Machine-learning estimates for known or invented materials (not simulated directly)

formula; space group; system; functional; surface energy [J/m2]
SnCd30Se24S8; P-43m, cubic; (100) slab; ML-r2SCAN+rVV10; 0.59